Estimated by a model fitted to DFT

Formula	Symmetry	System	Functional	Remark	Result
alpha-quartz SiO<sub>2</sub>	-	lithium dopant on a silicon site neighboring an oxygen-site vacancy	ML-HSE06 hybrid DFT	-	binding energy E<sub>b</sub> (Li<sub>Si</sub>[-3] + V<sub>O</sub>[0] -> (Li<sub>Si</sub>–V<sub>O</sub>)[-3], isolated defects minus complex) 0.87 eV
polar orthorhombic HfO<sub>2</sub>	No. 29	carbon dopant on an oxygen site neighboring a sodium dopant on a hafnium site	ML-HSE06 hybrid DFT	shallow levels aren't counted	triple acceptor level (-3/-2) above E<sub>v</sub> 3.82 eV
m-ZrO<sub>2</sub>	-	barium dopant on a zirconium site neighboring the chlorine interstitial	ML-predicted HSE06 hybrid DFT	shallow levels aren't counted	triple donor level (+2/+3) above E<sub>v</sub> 0.22 eV
zincblende GaP	No. 216	beryllium interstitial neighboring the cobalt interstitial	surrogate HSE06 hybrid DFT	shallow levels aren't counted	donor level (0/+1) above E<sub>v</sub> 1.86 eV
cubic diamond (C)	-	substitutional tin neighboring the beryllium interstitial	ML-estimated HSE06 hybrid DFT	-	binding energy E<sub>b</sub> (Sn<sub>C</sub>[0] + Be<sub>i</sub>[+1] -> (Sn<sub>C</sub>–Be<sub>i</sub>)[+1], isolated defects minus complex) 0.14 eV
wurtzite ZnO	P63mc	Cl on O's site next to interstitial Zn	surrogate HSE06 hybrid DFT	-	binding energy E<sub>b</sub> (Cl<sub>O</sub>[+1] + Zn<sub>i</sub>[+2] + 2 e⁻ -> (Cl<sub>O</sub>–Zn<sub>i</sub>)[+1], isolated defects minus complex) -0.62 eV
periclase (MgO)	-	barium dopant on a magnesium site neighboring a gallium dopant on a magnesium site	estimated HSE06 hybrid DFT	-	binding energy E<sub>b</sub> (Fermi energy at mid-gap, isolated defects minus complex) 0.23 eV
zincblende GaAs	No. 216	aluminum dopant on a gallium site neighboring a magnesium dopant on a gallium site	ML-predicted HSE06 hybrid DFT	-	binding energy E<sub>b</sub> (neutral defects, isolated defects minus complex) -0.01 eV
rutile SnO<sub>2</sub>	-	sulfur dopant on an oxygen site neighboring the carbon interstitial	ML-predicted HSE06 hybrid DFT	shallow levels aren't counted	transition level (+2/+4) above E<sub>v</sub> 1.81 eV
HfSiO<sub>4</sub>	No. 141	yttrium dopant on a silicon site neighboring a zirconium dopant on a hafnium site	ML-predicted HSE06 hybrid DFT	-	binding energy E<sub>b</sub> (Y<sub>Si</sub>[-1] + Zr<sub>Hf</sub>[-1] -> (Y<sub>Si</sub>–Zr<sub>Hf</sub>)[-2], isolated defects minus complex) -0.2 eV
wurtzite AlN	-	iodine dopant on a nitrogen site neighboring the sodium interstitial	ML-estimated HSE06 hybrid DFT	shallow levels aren't counted	transition level (-1/+1) above E<sub>v</sub> 5.31 eV
rhombohedral LaAlO3	R-3c	Be on La's site next to Lu on Al's site	ML-estimated HSE06 hybrid DFT	-	binding energy E<sub>b</sub> (Be<sub>La</sub>[+1] + Lu<sub>Al</sub>[0] -> (Be<sub>La</sub>–Lu<sub>Al</sub>)[+1], isolated defects minus complex) 1.06 eV
anatase (TiO<sub>2</sub>)	-	silicon dopant on an oxygen site neighboring the lithium interstitial	estimated HSE06 hybrid DFT	-	binding energy E<sub>b</sub> (Si<sub>O</sub>[0] + Li<sub>i</sub>[+1] -> (Si<sub>O</sub>–Li<sub>i</sub>)[+1], isolated defects minus complex) 0.3 eV
beta-Ga<sub>2</sub>O<sub>3</sub>	-	molybdenum dopant on a gallium site neighboring a tin dopant on a gallium site	surrogate HSE06 hybrid DFT	-	binding energy E<sub>b</sub> (neutral defects, isolated defects minus complex) -0.03 eV
2H-WS2	P63/mmc	P on W's site next to Si on W's site	ML-predicted HSE06 hybrid DFT	-	binding energy E<sub>b</sub> (P<sub>W</sub>[-1] + Si<sub>W</sub>[-2] -> (P<sub>W</sub>–Si<sub>W</sub>)[-3], isolated defects minus complex) -0.79 eV
hexagonal La<sub>2</sub>O<sub>3</sub>	No. 164	boron dopant on a lanthanum site neighboring the vanadium interstitial	estimated HSE06 hybrid DFT	-	binding energy E<sub>b</sub> (B<sub>La</sub>[-2] + vanadium<sub>i</sub>[-1] -> (B<sub>La</sub>–vanadium<sub>i</sub>)[-3], isolated defects minus complex) 2.08 eV
diamond cubic Si	-	substitutional phosphorus neighboring substitutional palladium	ML-estimated HSE06 hybrid DFT	-	binding energy E<sub>b</sub> (P<sub>Si</sub>[+1] + Pd<sub>Si</sub>[-1] + e⁻ -> (P<sub>Si</sub>–Pd<sub>Si</sub>)[-1], isolated defects minus complex) 0.98 eV
wurtzite GaN	P63mc	Te on N's site next to interstitial Mn	surrogate HSE06 hybrid DFT	shallow levels aren't counted	transition level (+3/+4) above E<sub>v</sub> 0.18 eV
sapphire (Al<sub>2</sub>O<sub>3</sub>)	-	beryllium dopant on an aluminum site neighboring an aluminum-site vacancy	ML-estimated HSE06 hybrid DFT	shallow levels aren't counted	triple acceptor level (-3/-2) above E<sub>v</sub> 2.18 eV
2H-WSe<sub>2</sub>	-	hafnium dopant on a tungsten site neighboring a magnesium dopant on a tungsten site	estimated HSE06 hybrid DFT	-	binding energy E<sub>b</sub> (Hf<sub>W</sub>[-1] + Mg<sub>W</sub>[-1] -> (Hf<sub>W</sub>–Mg<sub>W</sub>)[-2], isolated defects minus complex) 0.44 eV
beta-Si<sub>3</sub>N<sub>4</sub>	-	lanthanum dopant on a silicon site neighboring a sodium dopant on a silicon site	ML-predicted HSE06 hybrid DFT	shallow levels aren't counted	double acceptor level (-2/-1) above E<sub>v</sub> 1.93 eV
h-BN	No. 194	boron-site vacancy neighboring the lithium interstitial	estimated HSE06 hybrid DFT	-	binding energy E<sub>b</sub> (V<sub>B</sub>[-2] + Li<sub>i</sub>[+1] -> (V<sub>B</sub>–Li<sub>i</sub>)[-1], isolated defects minus complex) 5.18 eV
SiC	P63mc	Ti migration by the interstitial mechanism, 4H, charge 0	surrogate r2SCAN meta-GGA	-	migration barrier 2.99 eV
rutile GeO<sub>2</sub>	No. 136	lanthanum dopant on a germanium site neighboring a magnesium dopant on a germanium site	ML-predicted HSE06 hybrid DFT	-	binding energy E<sub>b</sub> (Fermi energy at the valence band edge, isolated defects minus complex) 1.6 eV